Estimates, from a fitted model

For each compound: ML-estimated heat of formation [eV/atom]; ML-estimated melting point [K]; ML-estimated compression modulus [GPa]; ML-estimated atomic volume Ω [Å³]
Pt$_{4}$Rh (space group Immm) is 0.02 1825 270 14.79
Sr$_{2}$NiSO$_{6}$ (space group I4/m) is -2.4 1639 110 11.93
LuRh$_{5}$ is -0.29 2072 200 16.09
Li$_{16.42}$C$_{0.04}$Si$_{3.96}$ is -0.23 942 28 15.98
NaH$_{2}$NO$_{3}$ is -0.9 490 20 11.27
KBrO$_{2}$F$_{2}$ is -1.1 485 16 17.35
NdClS is -2.5 1547 67 23.5
K2AgCeCl6 is -2.1 885 24 29.6
Rb$_{2}$ReBr$_{6}$ is -1.2 874 15 32.5
FeSb is -0.08 1295 80 17.70
CaHF is -2.5 1420 62 13.22
Mo$_{0.9}$Pt$_{1.1}$ is -0.31 2045 290 15.07
CeGa$_{13}$ is -0.21 719 71 18.87
Hg$_{2}$SCl$_{4}$ is -0.66 496 16 27.4
GeClN is -0.55 878 33 19.30
Co$_{5}$B$_{6}$ is -0.30 1747 270 7.84